Machine-learning estimates, not calculations

B migration by the interstitial mechanism in LiTaO3 (R3c) (rhombohedral, charge -1) was studied in surrogate DFT-r2SCAN, where its migration barrier equals 1.36 eV. Pt hopping between interstitial positions in orthorhombic yttrium fluoride (net charge 0) was studied in ML-predicted DFT-r2SCAN, where its migration barrier equals 1.14 eV. C hopping between interstitial positions in rutile germanium dioxide (net charge 0) was studied in surrogate DFT-r2SCAN, where its migration barrier equals 1.85 eV. Within ML-estimated DFT-r2SCAN, diffusion of Se-site Br via Se vacancies in zincblende zinc selenide (triply positive) is found to have a migration barrier of 1.53 eV. Within estimated DFT-r2SCAN, Se hopping between interstitial positions in β-silicon nitride (doubly negative) is found to have a migration barrier of 0.21 eV. Diffusion of Hf-site As via Hf vacancies in polar orthorhombic hafnium oxide (triply negative) was studied in estimated DFT-r2SCAN, where its migration barrier equals 2.9 eV. Within ML-estimated DFT-r2SCAN, Al hopping between interstitial positions in bixbyite indium oxide (singly positive) is found to have a migration barrier of 1.55 eV. Within surrogate DFT-r2SCAN, Br hopping between interstitial positions in hexagonal lanthanum oxide (singly positive) is found to have a migration barrier of 1.17 eV. Ga hopping between interstitial positions in tetragonal zirconia (singly negative) was studied in surrogate DFT-r2SCAN, where its migration barrier equals 1.19 eV. As hopping between interstitial positions in garnet YAG (singly negative) was studied in ML-DFT-r2SCAN, where its migration barrier equals 0.72 eV. Within surrogate DFT-HSE06, Ga hopping between interstitial positions in zircon-type ZrSiO₄ (triply positive) is found to have a migration barrier of 0.35 eV. Within surrogate DFT-HSE06, vanadium hopping between interstitial positions in fluorite-type calcium fluoride (singly positive) is found to have a migration barrier of 1.47 eV.